{"formula": "In₈SbP₇", "sg": "#216", "xc": "ML-r²SCAN+rVV10", "bulk modulus K [GPa]": 65}